Predictions of a model fitted to DFT (not first-principles results)

Within ML-hybrid DFT (HSE06), PbZnB₂O₅ in Fmm2, no. 42 is found to have an estimated band gap of 4.86 eV.